Values estimated by a neural network for materials that may not exist (not simulated directly).

a-Ta0.45Hf0.26Mg0.18Nb0.11Ox
functional: ML-r²SCAN+rVV10
remark: a learned potential made the glass
mass density ρm: 7.3 g cm⁻³

Y4PoSe2 (Cmcm)
functional: ML-DFT (r2SCAN)
B0: 70 GPa

Cr2MgO7 (R3c)
functional: ML-DFT (r2SCAN)
B0: 27 GPa

KNaLa2V2O8 (P4/nmm)
functional: ML-DFT (r2SCAN)
static dielectric constant κ: 20

Ga6Cr2GeTe15 (P4/mmm)
functional: ML-hybrid DFT (HSE06)
estimated Eg: 0.0 eV

a-Ge–As–Te–S (12 at.% Ge, 18 at.% As, 31 at.% Te and 39 at.% S)
functional: ML-r²SCAN+D3
remark: a learned potential made the glass
formation energy E_f: -0.1 eV atom⁻¹

NbLi2Br6 (P-62m)
functional: ML-DFT (r2SCAN)
estimated Eg: 0.4 eV

Pt2B(0001)/Sr3GeO(100) Schottky contact
functional: ML-r²SCAN+rVV10 with HSE06 band edges
remark: this method failed a lab check
electron barrier height: 0.8 eV

MgBeSn2As4 (I-4), O on As's site
functional: ML-hybrid DFT (HSE06)
remark: further charges may be stable
(0/-) charge transition level above the VBM: 0.5 eV

PaCd2BiO6 (R3)
functional: ML-HSE06 with spin-orbit coupling
estimated Eg: 3.5 eV

PdRb2Br2Cl4 (I4/mmm), (110) surface
functional: ML-r²SCAN+rVV10
ionization potential (IP): 6.9 eV

Au3Ga3Al3La2 (P2/m), (100) surface
functional: ML-RPBE
hydrogen adsorption energy calculated with the RPBE functional: -0.3 eV